| Compound | Space group | Functional | Result |
|---|---|---|---|
| MgAg3Sc2 | I41/amd | ML-r²SCAN | imaginary part of the dielectric constant at a wavelength of 633 nm 11 |
| MnIrZn2 | I4/mmm | ML-r²SCAN | lowest energy among non-FM spin configurations, referenced to FM 25 meV per magnetic atom |